Estimates for ideal, clean interfaces

Formula; Functional; Remark; Work of separation [J/m²]
I4/mcm Ta2Si(101) on I4/mcm CuAl2(110); estimated r2SCAN+rVV10; -; 3.3
I222 Ag2BaSnS4(100) on R-3m Sb2Te2Se(0001); estimated r2SCAN+rVV10; -; 0.3
GdSb(100) grown on Ir(100); estimated r2SCAN+rVV10; -; 3.4
NbC(100) grown on SrMg(111); estimated r2SCAN+rVV10; -; 1.6
Pm-3n Mo3Si(100) on P42/mnm TaO2(100); estimated r2SCAN+rVV10; -; 2.6
Ir(111)/MnP-type NiSi(210) interface; estimated r2SCAN+rVV10; this method has passed no lab check, and failed one on pairs that react; 4.1
MgAg(110) grown on Si3Ge(112) [diamond structure (110)]; estimated r2SCAN+rVV10; this method failed a lab check: work of separation; 2.1
CoSi(111) grown on Y3Ge4(001); estimated r2SCAN+rVV10; -; 2.9
CsBr(110) grown on cubic ZnS(110); estimated r2SCAN+rVV10; -; 0.3
Ta2AlC(0001) grown on Mo2N(101); estimated r2SCAN+rVV10; -; 5.1
Al(001) on Pt-ended PtCoO2(0001) (delafossite structure); estimated r2SCAN+rVV10; this method has passed no lab check, and failed one on pairs that react; 6
Ba4As2O(001) grown on ferroelectric orthorhombic HfO2(100); estimated r2SCAN+rVV10; -; 1.1